rhombohedral CuAsSe2 (space group R-3m) was studied in ML-r2SCAN+rVV10 (remark: probably metallic, and in good metals electrons carry most of the heat), where its glass limit of κ_lat equals 0.678 W/m·K.

hexagonal TmGaGe (space group P63/mmc) was studied in ML-r2SCAN (remark: probably metallic, and in good metals electrons carry most of the heat), where its glass limit of κ_lat equals 0.657 W/m·K.

Within ML-r2SCAN+rVV10, tetragonal La12GaFe4SiP4 (space group P4/nmm) (remark: probably metallic, and in good metals electrons carry most of the heat) is found to have a glass limit of κ_lat of 0.522 W/m·K.

tetragonal In4CON2 (space group I4/mmm) was studied in ML-r2SCAN (remark: probably metallic, and in good metals electrons carry most of the heat), where its glass limit of κ_lat equals 1.20 W/m·K.

rhombohedral CaYAl4PdPt (space group R-3m) was studied in ML-r2SCAN (remark: probably metallic, and in good metals electrons carry most of the heat), where its glass limit of κ_lat equals 0.85 W/m·K.

Within ML-r2SCAN, Hf2VSi2Se8 (space group P-3) is found to have a glass limit of κ_lat of 0.463 W/m·K.

Within ML-r2SCAN, cubic Sr2Sb2As2Ir2Pd5 (space group P-43m) (remark: probably metallic, and in good metals electrons carry most of the heat) is found to have a glass limit of κ_lat of 0.557 W/m·K.

V21BiPd13 (space group Pnn2) was studied in ML-r2SCAN (remark: probably metallic, and in good metals electrons carry most of the heat), where its glass limit of κ_lat equals 0.96 W/m·K.

tetragonal HfCo2Ir (space group P4/mmm) was studied in ML-r2SCAN (remark: probably metallic, and in good metals electrons carry most of the heat), where its glass limit of κ_lat equals 0.93 W/m·K.

Within ML-r2SCAN, monoclinic Y3Zn4Ga2 (space group C2/m) (remark: probably metallic, and in good metals electrons carry most of the heat) is found to have a glass limit of κ_lat of 0.820 W/m·K.

triclinic Mg2Mo3O8 (space group P-1) was studied in ML-r2SCAN+U, where its glass limit of κ_lat equals 1.52 W/m·K.

monoclinic Ba2YCoO5 (space group P21/c) was studied in ML-r2SCAN+U, where its glass limit of κ_lat equals 0.87 W/m·K.

Within ML-r2SCAN, cubic LiZnAs (lithium zinc arsenide) (space group F-43m) is found to have a glass limit of κ_lat of 0.95 W/m·K.

rhombohedral Sc3CaAu4 (space group R-3m) was studied in ML-r2SCAN (remark: probably metallic, and in good metals electrons carry most of the heat), where its glass limit of κ_lat equals 0.561 W/m·K.

Within ML-r2SCAN+rVV10, rhombohedral Y4Te3 (space group R-3m) (remark: probably metallic, and in good metals electrons carry most of the heat) is found to have a glass limit of κ_lat of 0.496 W/m·K.

tetragonal La2SF4 (space group P42/mnm) was studied in ML-r2SCAN, where its glass limit of κ_lat equals 0.89 W/m·K.

Within ML-r2SCAN, Ca10Sc5Al12Sn8Pt15 (space group I4mm) (remark: probably metallic, and in good metals electrons carry most of the heat) is found to have a glass limit of κ_lat of 0.642 W/m·K.

Within ML-r2SCAN, tetragonal HfZnGe2 (space group P4/nmm) (remark: probably metallic, and in good metals electrons carry most of the heat) is found to have a glass limit of κ_lat of 0.85 W/m·K.

Within ML-r2SCAN+rVV10, triclinic As12H18Au4I4N4 (space group P1) is found to have a glass limit of κ_lat of 0.370 W/m·K.

triclinic AgC3N2H6S (space group P-1) was studied in ML-r2SCAN+rVV10, where its glass limit of κ_lat equals 0.782 W/m·K.

Within ML-r2SCAN, tetragonal La2Ir4AuSb3 (space group P-4m2) (remark: probably metallic, and in good metals electrons carry most of the heat) is found to have a glass limit of κ_lat of 0.563 W/m·K.

Within ML-r2SCAN, rhombohedral Zr2LaAl3 (space group R-3m) (remark: probably metallic, and in good metals electrons carry most of the heat) is found to have a glass limit of κ_lat of 0.90 W/m·K.

Y3ScIr4 (space group P4/mmm) was studied in ML-r2SCAN (remark: probably metallic, and in good metals electrons carry most of the heat), where its glass limit of κ_lat equals 0.657 W/m·K.

monoclinic AcY3GaGe3Rh12 (space group P2/m) was studied in ML-r2SCAN (remark: probably metallic, and in good metals electrons carry most of the heat), where its glass limit of κ_lat equals 0.85 W/m·K.